Estimates from a network trained on simulations for known or invented materials (not first-principles results).

ML-r2SCAN+U+rVV10 run on Cs2WSCl5 (P-3m1) finished: electron effective mass m* = 3.1 m_e
ML-r2SCAN+rVV10 run on Si15H12O4 (P2_1) finished: electron effective mass m* = 1.52 m_e